ML estimates for materials that may not exist (not calculations)

MgB9N(0001)/BaF2(110) interface
functional: ML-r²SCAN+rVV10
shortest distance across the interface: 1.63 Å

P42/mnm V8N(100) on P-6m2 InSe(0001)
functional: ML-r²SCAN+rVV10
shortest distance across the interface: 2.39 Å

LaZn5(11-21)/tetragonal GeO2(110) interface
functional: ML-r²SCAN+rVV10
shortest distance across the interface: 2.07 Å

In(110)/NiAl(111) interface, fit 3
functional: ML-r²SCAN+rVV10
shortest distance across the interface: 2.55 Å

Cu3VS4(110)/cubic TaN(100) interface
functional: ML-r²SCAN+rVV10
shortest distance across the interface: 1.99 Å

LaSb5O12(10-14)/ErAs(100) interface
functional: ML-r²SCAN+rVV10
shortest distance across the interface: 2.06 Å

Pnma BaSi2O5(100) on Pna21 CdP2(110), fit 3
functional: ML-r²SCAN+rVV10
shortest distance across the interface: 2.31 Å

ThCu2P2(0001)/Al(111) interface
functional: ML-r²SCAN+rVV10
shortest distance across the interface: 2.43 Å

Fm-3m Ir(111) on R-3m Ba2PCl(0001)
functional: ML-r²SCAN+rVV10
shortest distance across the interface: 2.42 Å

AuSn(10-11)/TiRu(110) interface
functional: ML-r²SCAN+rVV10
shortest distance across the interface: 2.62 Å

Pm-3m HfRu(110) on P-3m1 SnS2(0001)
functional: ML-r²SCAN+rVV10
shortest distance across the interface: 2.32 Å

TmIn3(100)/Y2BiO2(101) interface
functional: ML-r²SCAN+rVV10
shortest distance across the interface: 2.20 Å